Surrogate-model predictions

We ran estimated HSE06 hybrid DFT on a substitutional C impurity at the Ga site complexed with a substitutional C impurity at the Ga site in β-Ga₂O₃ (remark: shallow levels aren't counted) and found that its double acceptor level (-/2-) above Ev is 3.92 eV.
We ran ML-predicted HSE06 hybrid DFT on Be on Al's site next to Li on Al's site in α-Al2O3 (R-3c) (remark: shallow levels aren't counted) and found that its acceptor level (0/-) above Ev is 1.31 eV.